| Crystal | Method | Remark | Work of separation [J/m^2] |
|---|---|---|---|
| Co (0001) in contact with BaF2 (110) | ML-r2SCAN+rVV10 | this method failed a lab check | 0.45 |